Output of a DFT surrogate.

Calculations on C8H6ClF3N2O4 (P-1) with ML-DFT-r2SCAN yield a static dielectric constant ε_0 of 3.97.